Machine-learning estimates, not calculations

compound & system & functional & result \\
\hline
m-HfO2 & As-Ca pair (As(O)–Ca(Hf)) & ML-predicted hybrid DFT (HSE06) & binding energy (positive if they attract) (As_O(+2) + Ca_Hf(-2) → As_O–Ca_Hf(0)) 1.66 eV \\
α-quartz O2Si & interstitial C diffusion, charge state +2 & estimated DFT (r2SCAN) & migration barrier 1.46 eV \\
diamond-cubic C & interstitial Ag diffusion, charge state 0 & surrogate hybrid DFT (HSE06) & migration barrier 1.86 eV \\
cubic AsGa & F-Na pair (F(As)–Na(Ga)) & ML-predicted hybrid DFT (HSE06) & binding energy (positive if they attract) (between neutral defects) 3.67 eV \\